## a-Hf0.7Al0.3O1.59N0.18
ML-r²SCAN results
remark: a learned potential made the glass
DC dielectric constant: 17.2

## a-Ge12P26Te62 (at.%)
ML-r²SCAN results
remark: a learned potential made the glass
DC dielectric constant: 26.7

## amorphous As27Te17Ga11Se45
ML-r²SCAN results
remark: a learned potential made the glass
DC dielectric constant: 15.7

## amorphous Sn67As20W13 oxide
ML-r²SCAN results
remark: a learned potential made the glass
DC dielectric constant: 13.1

## a-Co20In5Te75 (at.%)
ML-r²SCAN results
remark: a learned potential made the glass
DC dielectric constant: 28.9

## a-ZnO–SnO2–In2O3–WO3 (58.8 mol% ZnO, 24.6 mol% SnO2, 7 mol% In2O3, 9.6 mol% WO3)
ML-r²SCAN results
remark: a learned potential made the glass
DC dielectric constant: 15.3

## a-SnO2–In2O3–ZnO–SiO2 (62.1 mol% SnO2, 14.9 mol% In2O3, 13.8 mol% ZnO, 9.2 mol% SiO2)
ML-r²SCAN results
remark: a learned potential made the glass
DC dielectric constant: 14.2

## a-Si0.5B0.22Mg0.18Al0.1O0.36N0.87
ML-r²SCAN results
remark: a learned potential made the glass
DC dielectric constant: 8.2

## a-SiO2-TiO2 (molar ratio 63:37)
ML-r²SCAN results
remark: a learned potential made the glass
DC dielectric constant: 7.08

## amorphous Hf53Sn43Zn4 oxide
ML-r²SCAN results
remark: a learned potential made the glass
DC dielectric constant: 16.7

## a-HfO2-SiO2 (molar ratio 57:43)
ML-r²SCAN results
remark: a learned potential made the glass
DC dielectric constant: 10.5

## amorphous Ge65Y17In11Si7 oxide
ML-r²SCAN results
remark: a learned potential made the glass
DC dielectric constant: 9.7

## a-Hf0.39Al0.32Zr0.29O0.92N0.61
ML-r²SCAN results
remark: a learned potential made the glass
DC dielectric constant: 20.7

## a-TeO2–Ta2O5–TiO2 (71.3 mol% TeO2, 17 mol% Ta2O5, 11.7 mol% TiO2)
ML-r²SCAN results
remark: a learned potential made the glass
DC dielectric constant: 22.6

## a-Bi11Si67As22 (at.%)
ML-r²SCAN results
remark: a learned potential made the glass
DC dielectric constant: 16.3

## a-In2O3–Ga2O3–SnO2–ZnO (35.4 mol% In2O3, 22 mol% Ga2O3, 28.3 mol% SnO2, 14.2 mol% ZnO)
ML-r²SCAN results
remark: a learned potential made the glass
DC dielectric constant: 14.6